## monoclinic Sc$_4$HfN$_5$ (C2/m)
ML-r2SCAN meta-GGA results
intraband plasma frequency: 4.45 eV

## Ba3Sr9Al2O15 (P4/n)
ML-r²SCAN, quasi-harmonic to first order results
r²SCAN orientation-averaged coefficient of linear thermal expansion at 300 K: 12.8 ppm/°C